Estimated by a model fitted to DFT

surrogate HSE run on beta-Ga2O3 in C2/m, Ge on Ga's site next to interstitial Cr (remark: shallow levels aren't counted) finished: (+3/+2) defect level above the top of the valence band = 2.41 eV
ML-predicted HSE run on 2H-WSe2 in P6_3/mmc, hexagonal, complex of an interstitial Ni atom and a C dopant on a W site finished: binding energy Eb ((C_W–Ni_i)^{0} formed from C_W^{-1} + Ni_i^{+1}, > 0 is attractive) = 1.1 eV
ML-predicted HSE run on wurtzite ZnO in P63mc, interstitial Li next to interstitial Li finished: binding energy Eb (neutral defects, > 0 is attractive) = -0.32 eV
estimated HSE run on monoclinic ZrO2 in P21/c, As on O's site next to Mg on Zr's site (remark: shallow levels aren't counted) finished: (+5/+3) defect level below the bottom of the conduction band = 3.91 eV